Surrogate-model predictions

{"formula": "romarchite (stannous oxide)", "case": "Cl at an interstitial site paired with Sn-site Mg", "xc": "ML-HSE06 hybrid DFT", "remark": "shallow levels aren't counted", "(+/-) CTL below the CBM [eV]": 0.38}
{"formula": "wurtzite aluminum nitride", "sg": "P6_3mc", "case": "Al-site Sn paired with Al-site Hf", "xc": "ML-predicted HSE06 hybrid DFT", "remark": "shallow levels aren't counted", "(0/-) CTL below the CBM [eV]": 0.72}
{"formula": "3C-silicon carbide", "case": "C-site S paired with Si-site P", "xc": "ML-estimated HSE06 hybrid DFT", "remark": "shallow levels aren't counted", "(3+/2+) CTL below the CBM [eV]": 0.67}
{"formula": "HfO2", "sg": "Pca21", "case": "Na on Hf's site next to Si on Hf's site", "xc": "ML-estimated HSE06 hybrid DFT", "remark": "shallow levels aren't counted", "(-/3-) CTL below the CBM [eV]": 4.22}
{"formula": "hexagonal lanthana", "case": "H at an interstitial site paired with La-site In", "xc": "surrogate HSE06 hybrid DFT", "remark": "shallow levels aren't counted", "(-/3-) CTL below the CBM [eV]": 0.48}
{"formula": "alpha-quartz silicon dioxide", "sg": "P3_221", "case": "C at an interstitial site paired with O-site Br", "xc": "ML-HSE06 hybrid DFT", "remark": "shallow levels aren't counted", "(2+/+) CTL below the CBM [eV]": 6.01}
{"formula": "α-aluminum oxide", "sg": "R-3c", "case": "Co at an interstitial site paired with Al-site Ge", "xc": "ML-estimated HSE06 hybrid DFT", "remark": "shallow levels aren't counted", "(-/2-) CTL below the CBM [eV]": 1.05}
{"formula": "zinc blende indium(III) phosphide", "case": "Mn at an interstitial site paired with In-site Zn", "xc": "estimated HSE06 hybrid DFT", "remark": "shallow levels aren't counted", "(+/0) CTL below the CBM [eV]": 0.47}